# Estimates from a network trained on simulations for materials that may not exist

a-Ag17S20Sb33Te30 was studied in ML-r²SCAN+rVV10 (remark: a learned potential made the glass), where its mass per unit volume equals 5.90 g/cm3.

Within ML-r²SCAN+rVV10, the triclinic P1 Sc1 Se4(001) surface [P-1] is found to have an IP of 6.15 eV.

amorphous Ta64Mg25Sr11 oxynitride with 36% N was studied in ML-DFT (r2SCAN) (remark: a learned potential made the glass), where its estimated band gap including tail states equals 2.70 eV.

monoclinic Ag6 Cu1 S4 [C2] was studied in ML-r²SCAN+rVV10, where its orientation-averaged linear expansion coefficient α(300 K) equals 14.8 ×10⁻⁶ K⁻¹.